Surrogate-model predictions

When Si on Hf's site next to interstitial Co in HfO2 (Pca21) is calculated with ML-predicted HSE, the binding energy of the complex for Si_Hf^2- + Co_i^- ⇌ (Si_Hf-Co_i)^3- (isolated defects minus complex) is 1.07 eV.